Rough figures, taken from calculations and perturbed at random

| Compound | Symmetry | System | Functional | Remark | Result |
|---|---|---|---|---|---|
| beta-gallium(III) oxide | C2/m | V_{O}-Be_{Ga} complex | approximate HSE | - | binding energy (positive if they attract) (Be_Ga(-1) + v_O(0) → Be_Ga–v_O(-1)) -0.27 eV |
| monoclinic ZrO2 | P21/c | Ge on Zr's site next to Ta on Zr's site | approximate HSE | - | binding energy (positive if they attract) (Ge_Zr(+1) + Ta_Zr(+1) → Ge_Zr–Ta_Zr(+2)) -0.28 eV |
| h-boron nitride | P63/mmc | V_{N}-Si_{B} complex | approximate HSE | - | binding energy (positive if they attract) (Fermi level at the valence band's top) 0.71 eV |
| low quartz (silica) | - | K_{i}-C_{O} complex | approximate HSE | - | binding energy (positive if they attract) (C_O(-1) + K_i(+1) → C_O–K_i(0)) 1.62 eV |
| cubic scandia | - | V_{O}-N_{O} complex | approximate HSE | - | binding energy (positive if they attract) (N_O(-1) + v_O(+1) → N_O–v_O(0)) 0.67 eV |
| alpha-Al2O3 | R-3c | Ge on Al's site next to interstitial H | approximate HSE | - | transition level above valence band (-1/-2) 6.59 eV |
| monoclinic ordered Hf0.5Zr0.5O2 | Pc | Y_{Zr}-W_{Hf} complex, an ordered alloy | approximate HSE | - | binding energy (positive if they attract) (W_Hf(0) + Y_Zr(-1) → W_Hf–Y_Zr(-1)) 0.35 eV |
| 4H-silicon carbide | P63mc | O_{i}-Cl_{C} complex | approximate HSE | - | binding energy (positive if they attract) (Cl_C(+3) + O_i(0) → Cl_C–O_i(+3)) 0.19 eV |
| zinc-blende ZnS | F-43m | Ag on Zn's site next to Cl on S's site | approximate HSE | - | binding energy (positive if they attract) (Ag_Zn(-1) + Cl_S(+1) → Ag_Zn–Cl_S(0)) 0.77 eV |
| baddeleyite-type hafnia | - | In_{Hf}-C_{O} complex | approximate HSE | the host may rearrange around C_O–In_Hf(+2) | transition level below conduction band (+2/0) 2.37 eV |
| cubic yttria | - | Si_{Y}-Ge_{Y} complex | approximate HSE | - | transition level above valence band (+3/+2) 0.17 eV |
| bixbyite indium(III) oxide | - | V_{In}-Mg_{In} complex | approximate HSE | Mg_In–v_In(-4) may not be converged | binding energy (positive if they attract) (Fermi level at the conduction band's bottom) -1.07 eV |
| beta-Si3N4 | P63/m | B on Si's site next to P on Si's site | approximate HSE | - | transition level above valence band (0/-2) 4.46 eV |
| wurtzite ZnO | P63mc | Ag on Zn's site next to Ga on Zn's site | approximate HSE | - | binding energy (positive if they attract) (Ag_Zn(-1) + Ga_Zn(+1) → Ag_Zn–Ga_Zn(0)) 0.44 eV |
| wurtzite aluminum nitride | P63mc | Ar hopping between interstitial positions, q=0 | approximate HSE | r2SCAN's barrier changed by +0.46 eV from the smaller supercell to the larger, so it may not be converged in the cell's size | migration barrier (within the (0 0 1) plane) 1.56 eV |
| α-quartz germania | P3121 | Cl hopping between interstitial positions, q=+1 | approximate HSE | - | migration barrier (along [0 0 1]) 1.69 eV |